These calculated values have been blurred a little, so none is exact.

The conduction-band edge of PrScO<sub>3</sub> above that of ZnAl<sub>2</sub>O<sub>4</sub> obtained with approximate r2SCAN+rVV10 with HSE06 band edges for orthorhombic PrScO<sub>3</sub> (100) grown on cubic ZnAl<sub>2</sub>O<sub>4</sub> (110) (remark: 4f levels left out) is 0.19 eV.
Modelling As for Si in plane 3 (site 2, with 2 Ge and 2 Si as neighbours) at a contact of amorphous Ti0.50(Si,Ge)0.50 on Si0.5Ge0.5, sample 12 with approximate r2SCAN (Ansatz, on VASP's structure, k points: 4, spin orbit: False), one finds that the bulk-to-site segregation energy is -0.5 eV.
The binding energy for Na<sub>Zn</sub><sup>-</sup> + H<sub>i</sub><sup>+</sup> → (Na<sub>Zn</sub>–H<sub>i</sub>)<sup>0</sup> (> 0 is attractive) for the Na<sub>Zn</sub>–H<sub>i</sub> pair in B4 zinc oxide (remark: a level of Na_Zn may be missing), according to approximate r²SCAN, is about 1.3 eV.
The approximate r2SCAN (Ansatz, on a learned potential's structure, mesh ang: 32) number for the segregation energy per defect of the Ru (11-24) grain boundary with C at interstitial site 3 is -0.64 eV.
Result for the Ru (10-14) grain boundary with O at interstitial site 1, approximate r²SCAN level, segregation energy per defect: about -2.81 eV.
